{"compound": "WFe2Ni", "space_group": "P4mm, No. 99", "method": "ML-DFT-r2SCAN", "bare intraband plasma frequency ħω_p [eV]": 4.14}
{"compound": "Sr4Ti2Te7S", "space_group": "P-1, No. 2", "method": "ML-r2SCAN+rVV10 shifted to the HSE06 gap", "direct optical absorption onset E_onset at 10 μm⁻¹ [eV]": 1.64}